Predictions of a model fitted to DFT (not calculations):

Calculations on FeGeF4 [Fmm2, no. 42] with ML-HSE yield an ion-clamped dielectric constant of 2.63.

With ML-r²SCAN and r²SCAN+rVV10, we obtain for Na4SrAs2 [R-3m] an ion-clamped dielectric constant of 6.84.